Compound; Symmetry; System; Method; Remark; Result
Sc1 Se2; No. 12; point defect Cl_Se; ML-r²SCAN with HSE06 band edges; further charges may be stable; trap level Et − Ev (+1/0) 0.88 eV
barium metal (Ba); No. 191; Si as a dilute alloying solute; ML-r2SCAN; -; solution energy E_sol (elemental solute reference) -0.32 eV
Ge1 Pb2 S4; No. 40; -; ML-r²SCAN+rVV10; -; formation energy from the elements -0.55 eV atom⁻¹
Ni2 Pd1 Ru3; No. 227; -; ML-r2SCAN; -; estimated bandgap 0.00 eV
GeSe(100) covered by Ag2F(01-11); -; -; ML-r²SCAN+rVV10 with HSE06 band edges; this method failed a lab check; Schottky barrier to the conduction band 0.69 eV
Cu2CdSiTe2Se2; Fmm2; F on Te's site; ML-DD-RSH-CAM; further charges may be stable; trap level Et − Ev (0/-1) 1.42 eV
Ca5 Hg2 P7 Sb3 Sr5 Zn3; No. 2; point defect Vac_Sb; ML-HSE06; further charges may be stable; trap level Et − Ev (0/-1) 0.63 eV
GaAs1−xSbx (x = 0.5625)/CdxMg1−xS (x = 0.8125) heterojunction, coherently strained to (001)-oriented GaAs0.25Sb0.75; -; -; ML-HSE06 with spin–orbit coupling; this method failed a lab check; valence band offset Ev(GaAs0.4375Sb0.5625) − Ev(Cd0.8125Mg0.1875S) 1.87 eV
Er3Si5 on 6H-SiC(0001); -; -; ML-r²SCAN with HSE06 band edges; "this method failed a lab check; 4f levels left out"; Schottky barrier to the conduction band 1.00 eV
MgS0.75Se0.125Te0.125/Si1−xGex (x = 0.75) heterojunction, coherently strained to (110)-oriented GaAs; -; -; ML-HSE06 with spin–orbit coupling; this method failed a lab check; valence band offset Ev(MgS0.75Se0.125Te0.125) − Ev(Si0.25Ge0.75) -2.02 eV
H7 K1 Mo1 Na2; No. 130; -; ML-r²SCAN+U+rVV10; -; effective mass (holes) 11.7 m0
amorphous Ti91Zr9 oxynitride with 85% N; -; -; ML-r²SCAN+rVV10; a learned potential made the glass; E-modulus 176 GPa